{"compound": "Ca2In2O5", "space_group": "Ima2, no. 46", "method": "ML-r2SCAN+U and HSE06", "static relative permittivity": 13.0}
{"compound": "Ag3VS4", "space_group": "Pmn2_1, no. 31", "method": "ML-DFT-r2SCAN", "static relative permittivity": 12.8}